Estimated by a model fitted to DFT

ML-estimated r²SCAN+rVV10 gives a Ba$_2$Nb$_5$O$_9$(001)/GaSb(110) stack (remark: this method failed a lab check: work of separation) a W$_{sep}$ of 0.7 J m⁻².

ML-estimated r²SCAN+rVV10 predicts that a cubic TaN(100)/ZrS$_3$(001) stack (remark: this method failed a lab check: work of separation) has a W$_{sep}$ of 1.4 J m⁻².

ML-estimated r²SCAN+rVV10 predicts that a Bi$_2$S$_3$(100)/RbCaF$_3$(110) stack has a W$_{sep}$ of 0.4 J m⁻².

ML-estimated r²SCAN+rVV10 predicts that a PtGe(011)/Re(10-10) stack has a W$_{sep}$ of 3.3 J m⁻².

ML-estimated r²SCAN+rVV10 gives a Ba$_2$Nb$_5$O$_9$(001)/In(001) stack a W$_{sep}$ of 0.9 J m⁻².

ML-estimated r²SCAN+rVV10 predicts that a W$_2$B(211)/CoGe(001) stack has a W$_{sep}$ of 4.6 J m⁻².

ML-estimated r²SCAN+rVV10 gives Fm-3m PtIn2(111) on Pmmn Cu3Al(100) a W$_{sep}$ of 1.9 J m⁻².

ML-estimated r²SCAN+rVV10 gives a LaNi$_2$(111)/YIr$_2$(111) stack a W$_{sep}$ of 4.3 J m⁻².

ML-estimated r²SCAN+rVV10 predicts that P4/mmm FePt(100) on I-42d CuInSe2(103) (remark: this method failed a lab check: work of separation) has a W$_{sep}$ of 2.2 J m⁻².

ML-estimated r²SCAN+rVV10 gives Pd(111) on NiSi2(111) (fluorite structure) (remark: this method has passed no lab check, and failed one on pairs that react) a W$_{sep}$ of 4.2 J m⁻².

ML-estimated r²SCAN+rVV10 gives a Ru$_2$Si(010)/rhombohedral GeTe(11-20) stack (remark: this method failed a lab check: work of separation) a W$_{sep}$ of 2.4 J m⁻².

ML-estimated r²SCAN+rVV10 predicts that P42/mnm MgF2(110) on Pa-3 MgSe2(110) has a W$_{sep}$ of 1.1 J m⁻².

ML-estimated r²SCAN+rVV10 predicts that a NbGa$_3$(001)/Ca$_4$Bi$_2$O(001) stack (remark: this method failed a lab check: work of separation) has a W$_{sep}$ of 1 J m⁻².

ML-estimated r²SCAN+rVV10 predicts that I4/mmm Ca4Bi2O(001) on P42/mnm NiF2(100) has a W$_{sep}$ of 1 J m⁻².

ML-estimated r²SCAN+rVV10 predicts that a Ti$_2$C(100)/TaN(11-20) [P-62m] stack has a W$_{sep}$ of 3.2 J m⁻².

ML-estimated r²SCAN+rVV10 predicts that a Nb$_3$Sn(110)/TiSi$_2$(021) [Cmcm] stack has a W$_{sep}$ of 4.4 J m⁻².

ML-estimated r²SCAN+rVV10 gives a CoGe$_2$(110)/cubic GeTe(110) stack (remark: this method failed a lab check: work of separation) a W$_{sep}$ of 1.5 J m⁻².

ML-estimated r²SCAN+rVV10 gives a MoN(10-10)/Gd$_3$BiO$_3$(100) stack (remark: this method failed a lab check: work of separation) a W$_{sep}$ of 2.1 J m⁻².

ML-estimated r²SCAN+rVV10 predicts that a TiC(100)/LaCu$_2$(0001) stack has a W$_{sep}$ of 2.4 J m⁻².

ML-estimated r²SCAN+rVV10 gives a Nb$_5$B$_6$(010)/HfPdSn(100) stack (remark: this method failed a lab check: work of separation) a W$_{sep}$ of 3.3 J m⁻².

ML-estimated r²SCAN+rVV10 predicts that a LiGa(100)/Ac(110) stack has a W$_{sep}$ of 1.5 J m⁻².

ML-estimated r²SCAN+rVV10 gives a ThTe(111)/Hf$_2$Ge(112) stack a W$_{sep}$ of 3.2 J m⁻².

ML-estimated r²SCAN+rVV10 gives the interface between Ir(111) and PtSi(111) (remark: this method has passed no lab check, and failed one on pairs that react) a W$_{sep}$ of 3.6 J m⁻².

ML-estimated r²SCAN+rVV10 gives a CdCl$_2$(0001)/Bi$_4$O$_7$(010) stack a W$_{sep}$ of 0.2 J m⁻².

ML-estimated r²SCAN+rVV10 gives a SrAg$_5$(10-10)/TiO$_2$(101) [I4$_1$/amd] stack (remark: this method failed a lab check: work of separation) a W$_{sep}$ of 1.3 J m⁻².

ML-estimated r²SCAN+rVV10 gives a LiCl(100)/tetragonal ZrO$_2$(100) stack a W$_{sep}$ of 1.1 J m⁻².

ML-estimated r²SCAN+rVV10 predicts that the interface between TiAl(101) and LiF(110) (remark: this method failed a lab check: a work of adhesion's change between two substrates) has a W$_{sep}$ of 0.7 J m⁻².

ML-estimated r²SCAN+rVV10 predicts that a Ta$_2$C(10-10)/Sr$_3$As$_4$(010) stack (remark: this method failed a lab check: work of separation) has a W$_{sep}$ of 2.6 J m⁻².

ML-estimated r²SCAN+rVV10 predicts that a MgB$_2$(10-11)/AlSb(111)A stack (remark: this method failed a lab check: work of separation) has a W$_{sep}$ of 1.3 J m⁻².

ML-estimated r²SCAN+rVV10 predicts that Pm-3m MgPd(110) on Fm-3m CoSi2(111) has a W$_{sep}$ of 2.6 J m⁻².

ML-estimated r²SCAN+rVV10 gives a tetragonal YSi$_2$(103)/Ni$_3$Sn$_4$(100) stack a W$_{sep}$ of 2.4 J m⁻².

ML-estimated r²SCAN+rVV10 predicts that P63/mmc Hf(0001) on F-43m CdS(111)A (remark: this method failed a lab check: work of separation) has a W$_{sep}$ of 2.9 J m⁻².